Machine-learning estimates

compound	symmetry	case	theory	γ_surf [J m-2]
triclinic Mg20Sr10GeSi8O36(O2)2	#1	(1-11) facet	ML-r2SCAN meta-GGA	0.95
monoclinic NaAmTiO4	#11	(021) facet	ML-r2SCAN+rVV10	0.82